Estimates, from a fitted model

Columns: ML-estimated point of fusion [K]; ML-estimated maximum zone-centre phonon frequency [cm⁻¹]; ML-estimated average volume per atom [Å³/atom]
K5BiO4 (P21/c): 1003 510 21.6
Sc0.85Ca0.15 (P63/mmc): 1444 230 27.0
BaAsSe₃: 1034 280 29.3
K₃LaBr₆: 895 180 36.8
K₂PbBr₆: 700 200 33.9
GdGe₂Ir: 1779 260 19.00
Ho26In9Ir8 (P4/mbm): 1465 180 25.0
Sr₇F₁₂Br₂: 1480 360 17.26
Ba₃Tl: 1026 87 47.8
Zn₂In₆O₁₁: 2019 640 12.52
Ta4C: 2899 610 15.35
GdAs₃O₉: 1259 960 13.53
NbGa₂ (P6₄22): 1606 280 16.31
TmCo₁₀Ti₂: 1489 320 12.73
V₂N₇: 893 1500 10.97
Rb₆CaIr₃Br₂₀: 753 240 32.1